Estimates from a network trained on simulations for known or invented materials:

When a H interstitial (Hᵢ) in ordered Li₁.₅Rb₀.₅O (Ibam) is calculated with ML-r²SCAN with HSE06 band edges (remark: further charges may be stable), the ε(0/+1) − Ev is 3.43 eV.